ML-DFT-r2SCAN gives GaGeSe (space group P3m1) a bulk modulus of 29 GPa.
ML-r2SCAN+rVV10 predicts that PbO₃ (space group P2₁/m, no. 11) has a bulk modulus of 29 GPa.
ML-DFT-r2SCAN gives BiU₆O₂S₃ (space group C2/m, no. 12) a bulk modulus of 86 GPa.
ML-r2SCAN+rVV10 predicts that Ag₇Ti₃Sr₃KS₁₃ (space group P2₁2₁2, no. 18) has a bulk modulus of 42 GPa.
ML-DFT-r2SCAN gives PdMgYb (space group Pnma, no. 62) a bulk modulus of 63 GPa.
ML-DFT-r2SCAN predicts that W₂Ta (space group C2/m, no. 12) has a bulk modulus of 279 GPa.
ML-DFT-r2SCAN predicts that ZnPd₄La₂Ge₃ (space group P4̄m2, no. 115) has a bulk modulus of 113 GPa.
ML-DFT-r2SCAN predicts that Pt₄Al₉Mn₃Gd₆Pr₆ (space group P4̄m2, no. 115) has a bulk modulus of 72 GPa.